Rough figures, taken from calculations and perturbed at random

At the approximate DFT-r2SCAN level, H migration by the interstitial mechanism in Al2O3 [C2/m] (θ-phase, charge -1) shows a migration energy (E_m) parallel to [0 1 0] of 1.24 eV.